Compound  Symmetry  Theory  Plasma frequency [eV]
Sn₂Ga₄In₅  C2/m, monoclinic  ML-DFT-r2SCAN  5.9
CsCeB₂Pt₂C₅  Pm, monoclinic  ML-DFT-r2SCAN  2.2
Ga₆Ba₂La  P6/mmm, hexagonal  ML-DFT-r2SCAN  2.7
PRhAl3  P21/m  ML-DFT-r2SCAN  3.9